O4Sr2Zr (Pbam, orthorhombic) | ML-DFT-r2SCAN | shear modulus μ 62 GPa
BeN2W (P63mc, hexagonal) | ML-r²SCAN+rVV10 | predicted VBM–CBM gap 1.35 eV